Machine-learning estimates, not calculations

crystal & theory & remark & result \\
\hline
tetragonal FePt(101) covered by hexagonal Mo$_{2}$GaC(0001) & ML-predicted r2SCAN+rVV10 & - & interface separation energy 4.8 J/m² \\
stannite-type Cu$_{2}$CdGeTe$_{4}$(001) covered by cubic CuI(100) & ML-predicted r2SCAN+rVV10 & - & interface separation energy 0.8 J/m² \\
Sc(0001) on ZrSi2(001) (C49 structure) & ML-predicted r2SCAN+rVV10 & this method has passed no lab check, and failed one on pairs that react & work of interfacial separation per unit area 3.1 J/m² \\
enargite-type Cu$_{3}$PSe$_{4}$(010) covered by hexagonal GaN(0001)A & ML-predicted r2SCAN+rVV10 & - & interface separation energy 0.9 J/m² \\
cubic TiC(100) covered by rutile-type RuO$_{2}$(100) & ML-predicted r2SCAN+rVV10 & - & interface separation energy 2.4 J/m² \\
tetragonal LaOCl(001) covered by cubic CoO(100) & ML-predicted r2SCAN+rVV10 & - & interface separation energy 0.5 J/m² \\
monoclinic Al$_{2}$O$_{3}$(100) covered by hexagonal NbN(10$\bar{1}$2) & ML-predicted r2SCAN+rVV10 & this method failed a lab check: work of separation & interface separation energy 2.4 J/m² \\
Pm-3n Nb3Au(111) on P63/mmc Li3As(0001) & ML-predicted r2SCAN+rVV10 & this method failed a lab check: work of separation & interface separation energy 2 J/m² \\
rhombohedral LiPb(11$\bar{2}$0) covered by orthorhombic PtGe(101) & ML-predicted r2SCAN+rVV10 & - & interface separation energy 1.7 J/m² \\
Pm-3m TmMg(100) on Pm-3m TiTc(100) & ML-predicted r2SCAN+rVV10 & - & interface separation energy 3.7 J/m² \\
rhombohedral Ga$_{2}$O$_{3}$(0001) covered by hexagonal Ho(0001) & ML-predicted r2SCAN+rVV10 & this method failed a lab check: work of separation & interface separation energy 3 J/m² \\
hexagonal Hf$_{2}$S(0001) covered by cubic PdCu$_{3}$(111) & ML-predicted r2SCAN+rVV10 & - & interface separation energy 4.2 J/m² \\